Properties predicted by machine learning.

The Ti_Ag defect in Ag2TiSe3 [C2/m] (under the most favorable growth conditions for the defect) was studied in ML-r²SCAN with HSE06 band edges (remark: further charges may be stable), where its formation energy for EF in the middle of the band gap equals 1.13 eV. Within ML-r²SCAN with HSE06 band edges, C on Se's site in AgCuCdSiSe4 [I-4] (in the growth that favours it most) (remark: further charges may be stable) is found to have a formation energy for EF in the middle of the band gap of 3.77 eV. The Al_Mg defect in MgZnS2 [P-4m2] (under the most favorable growth conditions for the defect) was studied in ML-r²SCAN with HSE06 band edges (remark: further charges may be stable), where its formation energy for EF in the middle of the band gap equals -0.61 eV. The F_S defect in sinnerite (Cu6As4S9) (under the most favorable growth conditions for the defect) was studied in ML-r²SCAN with HSE06 band edges (remark: further charges may be stable), where its formation energy for EF in the middle of the band gap equals 1.09 eV. Within ML-r²SCAN with HSE06 band edges, the C_Zn defect in Be31ZnC16 [I-43m] (under the most favorable growth conditions for the defect) (remark: further charges may be stable) is found to have a formation energy for EF in the middle of the band gap of 3.58 eV. Within ML-r²SCAN with HSE06 band edges, the Cl_O defect in CaCuO2 [Pna2_1] (under the most favorable growth conditions for the defect) (remark: further charges may be stable) is found to have a formation energy for EF in the middle of the band gap of 1.90 eV. F on S's site in CuAlSeS [I212121] (in the growth that favours it most) was studied in ML-r²SCAN with HSE06 band edges (remark: further charges may be stable), where its formation energy for EF in the middle of the band gap equals 2.08 eV. Within ML-r²SCAN+rVV10 with HSE06 band edges, At on S's site in CdInAsS [R3m] (in the growth that favours it most) (remark: further charges may be stable) is found to have a formation energy for EF in the middle of the band gap of 0.39 eV. The Si_Ga defect in ScInGaBiTe6 [Pmmn] (under the most favorable growth conditions for the defect) was studied in ML-r²SCAN+rVV10 with HSE06 band edges (remark: further charges may be stable), where its formation energy for EF in the middle of the band gap equals 0.52 eV. The Cr_In defect in InAl2As3 [Cc] (under the most favorable growth conditions for the defect) was studied in ML-r²SCAN with HSE06 band edges (remark: further charges may be stable), where its formation energy for EF in the middle of the band gap equals 1.40 eV. Within ML-r²SCAN with HSE06 band edges, As on N's site in Sc2GaN3 [Cmce] (in the growth that favours it most) (remark: further charges may be stable) is found to have a formation energy for EF in the middle of the band gap of 3.57 eV. The Zn_Mg defect in MgAl2TeSe3 [Cm] (under the most favorable growth conditions for the defect) was studied in ML-r²SCAN with HSE06 band edges (remark: further charges may be stable), where its formation energy for EF in the middle of the band gap equals -0.04 eV. The V_O defect in NdAl3O6 [C2/c] (under the most favorable growth conditions for the defect) was studied in ML-r²SCAN with HSE06 band edges (remark: further charges may be stable), where its formation energy for EF in the middle of the band gap equals 0.07 eV. Within ML-r²SCAN with HSE06 band edges, the V_Si defect in Li2SrSiO4 [I-42m] (under the most favorable growth conditions for the defect) (remark: further charges may be stable) is found to have a formation energy for EF in the middle of the band gap of 3.62 eV. Within ML-r²SCAN with HSE06 band edges, the V_Ca defect in Ca3Ga4O9 [Cmm2] (under the most favorable growth conditions for the defect) (remark: further charges may be stable) is found to have a formation energy for EF in the middle of the band gap of 2.76 eV. The Br_Se defect in MgCd4Se5 [P3m1] (under the most favorable growth conditions for the defect) was studied in ML-r²SCAN with HSE06 band edges (remark: further charges may be stable), where its formation energy for EF in the middle of the band gap equals -0.17 eV. Within an ML model of the study of a defect (r²SCAN, against HSE06's band edges, with one trapped carrier's self-interaction removed), Ho on Zr's site in ZrSiO4 [I41/amd] (remark: further charges may be stable) is found to have a defect formation enthalpy at mid-gap EF under the growth conditions most favourable to the defect of -0.37 eV. Al on Zn's site in NiZn7O8 [Cm] (in the growth that favours it most) was studied in ML-r²SCAN with HSE06 band edges (remark: further charges may be stable), where its formation energy for EF in the middle of the band gap equals -0.69 eV. The V_Te defect in Rb2BiScTe4 [P2/m] (under the most favorable growth conditions for the defect) was studied in ML-r²SCAN+rVV10 with HSE06 band edges (remark: further charges may be stable), where its formation energy for EF in the middle of the band gap equals 1.44 eV. N on O's site in Ba3SrO4 [Cmmm] (in the growth that favours it most) was studied in ML-r²SCAN with HSE06 band edges (remark: further charges may be stable), where its formation energy for EF in the middle of the band gap equals 1.16 eV. Within ML-r²SCAN with HSE06 band edges, the Sr_Bi defect in Sr2Bi2O5 [P2_1/c] (under the most favorable growth conditions for the defect) (remark: further charges may be stable) is found to have a formation energy for EF in the middle of the band gap of 0.61 eV. N on Te's site in RbScGeTe3 [P21/m] (in the growth that favours it most) was studied in ML-r²SCAN with HSE06 band edges (remark: further charges may be stable), where its formation energy for EF in the middle of the band gap equals 1.54 eV. The V_Mo defect in Al6MoO12 [R-3] (under the most favorable growth conditions for the defect) was studied in ML-r²SCAN with HSE06 band edges (remark: further charges may be stable), where its formation energy for EF in the middle of the band gap equals 8.41 eV. The V_Te defect in Rb3TeSe2 [P-62m] (under the most favorable growth conditions for the defect) was studied in ML-r²SCAN+rVV10 with HSE06 band edges (remark: further charges may be stable), where its formation energy for EF in the middle of the band gap equals 0.24 eV.